The numbers that follow are not calculations or measurements: all are machine-learned estimates of what the specified method would give. Some random noise has been added.

We report the ML-HSE06 hybrid DFT association energy (positive means attraction) for neutral pair from neutral constituents for Br on Ge's site next to Li on Ge's site in zinc-blende SiGe (F-43m, an ordered alloy) as 3.5 eV.
ML-HSE06 hybrid DFT predicts the E_bind (positive if bound) for neutral pair from neutral constituents for a pair made of a vanadium interstitial defect and an In dopant on a Ge site in zinc-blende SiGe (F-43m, No. 216, chemically ordered alloy) to be 1.2 eV.
Modelling substitutional beryllium adjacent to substitutional selenium in Si with ML-HSE06 hybrid DFT, one finds that the pair binding energy (neutral defects, positive = bound) is about 2.85 eV.
The ML-HSE06 hybrid DFT result for the binding energy (neutral defects, isolated defects minus complex) of a complex of La replacing Si and Au replacing Si in zincblende SiGe (F-43m, alloy with ordered site occupancy) is 1.1 eV.
The ML-HSE06 hybrid DFT value of the overall cluster binding energy (all species neutral, positive when more stable than the fully separated parts) for a vacancy whose nearest neighbours include two Mg and two Be in diamond cubic Si (Fd-3m) is 5.76 eV.
